AsSe2 (C2), substitutional antimony on the selenium site by ML-HSE06 (remark: further charges may be stable) => transition level above valence band (0/-1) 0.71 eV
CaB2C2 (I4/mcm), substitutional scandium on the calcium site by ML-DD-RSH-CAM (remark: further charges may be stable) => transition level above valence band (0/-1) 1.26 eV
Sc4Gd2O9 (scandium gadolinium oxide) (P-3c1), substitutional magnesium on the gadolinium site by ML-HSE06 (remark: further charges may be stable) => transition level above valence band (0/-1) 0.62 eV
Cu2CdSnSe2S2 (C2), Cd vacancy by ML-r2SCAN with HSE06 band edges (remark: further charges may be stable) => transition level above valence band (0/-1) 0.03 eV